Estimates, from a fitted model

# ML-estimated band gap [eV]
CaSiAg$_2$Se$_4$, 1.7
BaAl$_4$Sb$_4$Se, 1.3
AsCdOSc, 1.4
Sn2Sb2SeS4, 1.2
Cs$_{2.3}$Rb$_{0.7}$Sb$_2$Br$_9$, 2.5
CsH$_2$(ClO$_3$)$_3$, 7.8
Mg$_{0.15}$Zn$_{0.85}$Ir$_2$S$_4$, 1.4
Na$_{0.01}$K$_{3.99}$HgP$_2$, 1.4
EuHo$_2$Zn$_2$CuO$_7$, 2.7
BaCr$_4$Cu$_3$O$_{12}$, 0.34
CaNiSO, 1.3
AlN3PbSr, 1.6
Li2MgSiS4, 4.2
Ni$_3$SeO$_6$, 3.0
PS$_3$, 2.9
Ca2GaSnN (P21/m), 0.53